# Neural-network predictions

With ML-DFT (r2SCAN), we obtain for Li6ThMg3GaHg3 (space group Fm-3m) an E$_{form}$ of -0.30 eV per atom.

Calculations on a KNdS$_{2}$(0001)/NaMgAs(001) junction with ML-r2SCAN+rVV10 with HSE06 band edges (remark: 4f levels left out) yield a valence-band offset (film minus the substrate) of -1.46 eV.

Calculations on GaAs0.8125Sb0.1875/In0.125Al0.875As0.8125P0.1875 on Si0.75Ge0.25(001) with ML-HSE06 with spin–orbit coupling (remark: this method failed a lab check) yield a valence-band offset (first layer minus the second layer) of 0.86 eV.

With ML-DFT (r2SCAN), we obtain for a (100) slab of ZnSrAs$_{2}$O$_{7}$ (space group P2$_{1}$/c) (from the bulk band edges) an ionisation energy of 6.82 eV.

With ML-r2SCAN+rVV10 with HSE06 band edges, we obtain for I4/mmm NbGa3(112) on Fm-3m SrCl2(111) (remark: this method failed a lab check) an electron injection barrier of 2.57 eV.

With ML-hybrid DFT (HSE06), we obtain for SrHPO$_{4}$ (strontium hydrogen phosphate) (space group P1) an optical permittivity ε$_{opt}$ of 2.54.

With ML-r2SCAN+rVV10 with HSE06 band edges, we obtain for TbTe(100) deposited on Te$_{4}$O$_{9}$(0001) (remark: this method failed a lab check; 4f levels left out) an electron injection barrier of 0.31 eV.

Calculations on ZnCa$_{35}$O$_{36}$ (space group P3m1) with ML-r2SCAN0 yield an optical permittivity ε$_{opt}$ of 3.11.

With an ML model of the study of adsorption in HSE06 (starting from r2SCAN's structures), we obtain for a (100) slab of TiNi$_{6}$O$_{8}$ (space group Fm$\bar{3}$m) a ΔE$_{ads}$(H$_{2}$O) at the HSE06 level of -0.70 eV.

With ML-DFT (r2SCAN), we obtain for Sc2Cu5Ga3 (space group Immm) a modulus of rigidity (G) of 47.4 GPa.

Calculations on interstitial Ga in Cu2SiTe3 (space group Cc) with an ML model of the study of a defect (r2SCAN+rVV10, against HSE06's band edges) (remark: further charges may be stable) yield a ΔH$_{f}$ of the defect at E$_{F}$ = E$_{VBM}$ + E$_{g}$/2 in its most favorable growth limit of 2.28 eV.

With ML-hybrid DFT (HSE06), we obtain for MoLiO$_{3}$ (space group Pm$\bar{3}$m) an estimated energy band gap of 0.00 eV.